Surrogate-model predictions

{"formula": "body-centered cubic Na(100)/cubic C(111) junction", "xc": "estimated r²SCAN+rVV10", "remark": "this method failed a lab check: work of separation", "work of separation per unit area [J m-2]": 1.44}